All values below are estimates from a machine-learned model of what the named method would give, not calculations or measurements. Some random noise has been added.

If you need the work of separation for the Mo(110)/LaAlO3(10-14) (rhombohedral perovskite structure) junction incorporating H at 4.9 atoms per nm² (remark: this method failed a lab check: a work of adhesion's change between two substrates), estimated r2SCAN+rVV10 gives 2.02 J/m².
Estimated HSE06 | an extra vanadium atom between lattice sites bound to a cluster of two N substituted next to a vacancy in germanium | capture energy (drop in energy on adding one neutral interstitial to the neutral cluster) | 4.1 eV
The estimated HSE06 value of the neutral-pair binding energy (positive when the pair is more stable than its separate neutral parts) for a single F atom replacing N as a nearest neighbour of Cl at an interstitial site in GaN (P63mc) is about 5.2 eV.
[estimated r2SCAN+rVV10] The relaxed film-substrate work of separation for Pd(001) on CrB-type VB(101) with Ti at an areal density of 7.4 nm^-2 where the two meet (remark: this method has passed no lab check, and failed one on pairs that react) is about 3.80 J/m².
The value we adopt for the estimated HSE06 pair binding energy of the nearest-neighbour configuration of the Ni_Ge substitutional defect and a single Cu atom replacing Ge in germanium (remark: all defects neutral) is 0.18 eV.
For reference, the estimated r2SCAN+rVV10 relaxed separation energy per unit area for the Ir(111)/ZnO(10-10) (wurtzite structure) interface with 8.0e14 N atoms per square centimetre (remark: this method failed a lab check: a work of adhesion's change between two substrates) is about 0.9 J/m².
Our estimated r2SCAN estimate of the segregation energy (best interface site versus semiconductor bulk, negative values favour pile-up) for Ga substituting for Si at the SiGe(001) face beneath a layer of amorphous Nb0.9Ti0.1O2.45 (remark: an idealized interface; a learned potential made the glass) is -0.5 eV.
With estimated r2SCAN, the segregation energy (negative when the best interface site is more stable than a site inside the semiconductor) for interstitial B at an interface site in the CuGa2 (relaxed from COD 1524302)/Ge(110) stack (remark: an idealized interface) is -2.79 eV.
Estimated HSE06 puts the trap binding energy (last interstitial only, all species neutral, positive if trapped) for the defect in germanium made by adding an extra Au atom between lattice sites to a complex of one vacancy and two Te on adjoining lattice sites at 3.4 eV.
The table lists the estimated HSE06 overall binding energy for the SeSn3V complex in silicon (remark: all defects neutral) as about 4.8 eV.
Going by estimated HSE06, the binding energy (energy released when two neutral defects form a neutral pair) for one F atom in an interstitial position adjacent to Pt at a site normally held by Si in α-quartz SiO2 should be 2.8 eV.
